two-layer Nb2PtS6 slab | ML-r2SCAN+rVV10 (remark: this method failed a lab check) | ideal work of separation 0.352 J m⁻²
LaScO3/SrHfO3 heterojunction, coherently strained to (001)-oriented Ba0.5Pb0.5SnO3 | an ML model of a dielectric-dependent hybrid+SOC (remark: this method failed a lab check) | E_v(LaScO3) - E_v(SrHfO3) 0.51 eV
rhombohedral zinc metatitanate (ZnTiO3) (R-3c) | ML-HSE06 | estimated E_gap 4.02 eV
glassy 63.3ZnO–25.6SiO2–6.7Al2O3–4.4Ga2O3 (mol%) | ML-r2SCAN+rVV10 (remark: a learned potential made the glass) | energy of formation -2.23 eV/atom
tetragonal Sr3YGe5Pd6 (P4/mmm) | ML-r²SCAN | resistivity ρ at 300 K 38.2 micro-ohm cm
glassy 79.6SiO2–18.4SrO–2Y2O3 (mol%) | ML-HSE06 (remark: a learned potential made the glass) | estimated E_g including tail states 5.54 eV
orthorhombic ordered Ge0.5Sn0.5Se2 (Aea2) | ML-r2SCAN+rVV10 | formation energy -0.32 eV/atom
TmFePd6 (P4/mmm) | ML-r²SCAN | unscreened plasma frequency 4.00 eV
bilayer AcI2 | ML-r2SCAN+rVV10 (remark: this method failed a lab check) | ideal work of separation 0.205 J m⁻²
trigonal elemental sulfur (S) (P3121), (10-10) face, from the bulk band edges | ML-HSE06 | ionization energy 6.11 eV
glassy Sb12As6S82 | ML-HSE06 (remark: a learned potential made the glass) | estimated energy gap excluding band tails 2.41 eV
monoclinic TlNbOCl4(100) slab (Pm) | ML-r²SCAN | specific surface energy 0.07 J m⁻²